Sr3Pt8Ge3 (Pnnm), Pt and Ge on each other's sites, charge: 0 by ML-r2SCAN -> energy to exchange two nearby atoms 1.4 eV
Cu6Ga5 (Cm) by ML-r2SCAN -> bulk modulus 118 GPa
monolayer TiS3 on HfN(100) by ML-r2SCAN+rVV10 with HSE06 band edges (remark: this method failed a lab check) -> electron barrier 0.1 eV
RbYHf2O6 (C2/m) by ML-HSE06 -> estimated band gap 5.8 eV
K2VAsSe2S3 (P21/m) by ML-r2SCAN+rVV10 -> energy of formation -0.9 eV per atom
junction between β-AlInxGa1−xO3 (x = 0.25) and β-(AlxGa1−x)2O3 (x = 0.75) (substrate: β-Al0.25Ga1.75O3(010)) by an ML model of a dielectric-dependent hybrid with spin–orbit coupling (remark: this method failed a lab check) -> hole barrier from the first layer into the second 0.1 eV
Hf8AlV4Ga2Sb3 (I4/mmm) by ML-r2SCAN -> estimated band gap 0.0 eV
amorphous Mg62B38 oxide by ML-r2SCAN+rVV10 (remark: a learned potential made the glass) -> Young's modulus 100 GPa
amorphous Ge10Te47Sn43 by ML-r2SCAN with HSE06's shift (remark: a learned potential made the glass; this method failed a lab check) -> estimated Tauc gap 0.4 eV
SiGe(110)/MoSe2(0001) junction by ML-r2SCAN+rVV10 with HSE06 band edges -> valence offset (film less substrate) 0.4 eV
junction between AlAs1−xSbx (x = 0.5625) and In0.6875Al0.125Ga0.1875As0.3125P0.6875 (substrate: InP(001)) by ML-HSE06 with spin–orbit coupling (remark: this method failed a lab check) -> electron barrier from the first layer into the second -0.5 eV
ZrMo2O7(001) surface (P-42c) by ML-r2SCAN+rVV10 -> surface energy 0.9 J/m²